{"formula": "Ir₇GaMg₈F₄₈", "sg": "R-3", "xc": "ML-r2SCAN meta-GGA", "unsigned degree of spin polarisation at EF [%]": 100.0}
{"formula": "Cd6InB2", "sg": "Immm", "xc": "ML-r2SCAN meta-GGA", "plasma frequency along the direction where it is lowest [eV]": 4.42}
{"formula": "Al₂BaGeS₆", "sg": "P1", "xc": "ML-r2SCAN meta-GGA", "max. coupling kt² [%]": 5.85}
{"formula": "Mo2NiAl3", "sg": "P31m", "xc": "ML-r2SCAN meta-GGA", "elastic modulus c33 [GPa]": 340}